ML estimates.

With ML-r2SCAN meta-GGA, we obtain for W3O5(PO4)2 in P-1 a B0 of 78 GPa.
With ML-r2SCAN meta-GGA, we obtain for BeTi3O4N2 in P1 a B0 of 207 GPa.
With ML-r²SCAN+rVV10, we obtain for TlTaW2Se6 in P21/c a B0 of 43.3 GPa.
With ML-r2SCAN meta-GGA, we obtain for Pd5Ag3Au4 intermetallic in Pmm2 a B0 of 155 GPa.
Calculations on Zr7N in P2/c with ML-r2SCAN meta-GGA yield a B0 of 107 GPa.
Calculations on Ca3MgSe4 (calcium magnesium selenide) in Cmmm with ML-r²SCAN+rVV10 yield a B0 of 57 GPa.
Calculations on La8SrSc2 in C2/m with ML-r2SCAN meta-GGA yield a B0 of 23.8 GPa.
With ML-r²SCAN+rVV10, we obtain for Ca2RhPtN (calcium rhodium platinum nitride) in P4/mmm a B0 of 103 GPa.
With ML-r²SCAN+rVV10, we obtain for LiPd2Ga in Fm-3m a B0 of 135 GPa.
Calculations on La5Ag9 in Pc with ML-DFT-LDA yield a B0 of 72 GPa.
With ML-r²SCAN+rVV10, we obtain for Ho2Ge4TeSe12 in Immm a B0 of 32.4 GPa.
Calculations on Ca12Y3Zr2CoAg15 in P31m with ML-r2SCAN meta-GGA yield a B0 of 47.3 GPa.
Calculations on LiCaCuS2 (lithium calcium copper sulfide) in P3m1 with ML-r2SCAN meta-GGA yield a B0 of 66 GPa.
Calculations on Zr2Mn3Ge4 (zirconium manganese germanide) in P312 with ML-r2SCAN meta-GGA yield a B0 of 105 GPa.
With ML-r²SCAN+rVV10, we obtain for La3SbO in Pm-3m a B0 of 80 GPa.
With ML-r2SCAN meta-GGA, we obtain for Ca7Ti24SnO48 (calcium titanium tin oxide) in Cmmm a B0 of 162 GPa.